Estimates, from a fitted model

# ML-estimated modulus of rigidity [gigapascals]; ML-estimated Debye temperature [K]; ML-estimated Young's modulus [GPa]; ML-estimated indentation hardness [GPa]; ML-estimated highest phonon frequency [cm⁻¹]
Pd(FeB)2, 90 478 240 10.1 710
Sc0.12Er0.88H3, 54 440 130 6.4 1600
Sr(HO)2, 20 337 48 2.54 3900
Ge2As2S, 21 249 52 3.44 360
manganese hafnium oxide (MnHfO3), 77 441 190 6.9 680
iron zinc tin antimonide (Fe2ZnSn0.93Sb0.07), 51 328 140 5.0 270
iron cobalt molybdenum oxide (FeCoMo3O8), 60 447 160 7.4 790
yttrium gallium nitride (YGaN2), 64 461 170 11.8 680
intermetallic Rh0.16Pd0.84, 58 298 160 0.83 220
Ti3GaC2, 130 700 300 6.0 670
titanium gallium aluminum nitride (Ti4Ga0.1Al0.9N3), 130 744 310 2.62 600
intermetallic Cr2Li, 42 433 100 2.78 400
lithium palladium fluoride (LiPdF3), 29 350 73 2.80 530
AuV, 69 283 180 2.95 230
Nd2CdGe2, 46 283 110 4.07 210
Li2ZnSiO4, 51 600 130 5.8 910
intermetallic TiWAl, 90 378 220 7.6 380
cubic intermetallic Rh2MnAu (space group No. 225), 73 290 190 3.00 220
Sr3CoMoO7 (space group I4/mmm), 54 394 140 6.6 790
GeCrNb, 90 428 240 7.6 310
barium lanthanum aluminum sulfide (BaLa2Al2S7), 28 291 70 3.20 480
NaEu(WSe4)2, 13 154 33 1.71 320
Mg3Ga2Si3O12, 80 696 220 14.4 1000
orthorhombic InPMo (space group No. 63), 70 341 180 5.1 400